# A fitted model's guesses for materials that may not exist (not simulated directly)

ML-r²SCAN run on Na2GeS3 (Cc, monoclinic), evaluated at temperature T = 300 K finished: median mean free path (MFP) of heat-conducting phonons = 10.3 nm
ML-r²SCAN+rVV10 run on AlSiNSeF2 (Pm, monoclinic) finished: density ρ = 3.23 g/cm^3
ML-HSE run on Ti3GeO7 (P21) finished: predicted band-gap energy (incl. SOC) = 2.85 eV
ML-r²SCAN run on SrAg2GeSeS3 (P1, triclinic) finished: highest longitudinal piezoelectric charge constant d = 9.4 pC/N
ML-r²SCAN+rVV10 run on Ce8Te4Pd2SeS (P1, triclinic) finished: lowest plasmon frequency = 13.0 eV
ML-r²SCAN+rVV10 run on CsGdCl4 (P-1, triclinic) finished: widest phononic band gap = 13 cm⁻¹
ML-r²SCAN run on Pt5Ru3 (Im-3m, cubic) finished: magnitude of the spin polarisation of the Fermi-level density of states = 2.8 %
ML-r²SCAN run on SrPtGa3 (I4mm, tetragonal) finished: E_coh = 3.94 eV per atom
ML-r²SCAN+rVV10 shifted to the HSE06 gap run on Sc2In4S6O3 (P-3m1, trigonal) finished: Δn(λ → ∞) = 0.098
ML-r²SCAN run on rubidium hexafluoroplatinate(IV) (Rb2PtF6) (P-3m1, trigonal), evaluated at temperature T = 300 K finished: median mean free path (MFP) of heat-conducting phonons = 7.1 nm
ML-r²SCAN+rVV10 run on Ni(001) bonded to Nb-terminated NbB2(0001) (aluminium diboride structure) (remark: this method failed a lab check) finished: work of adhesion (limited to the metal's work of cohesion) = 5.6 J/m²
ML-r²SCAN+rVV10 and r²SCAN run on MgGa2Te4 (I-4, tetragonal) finished: ω_LO,max = 271 cm⁻¹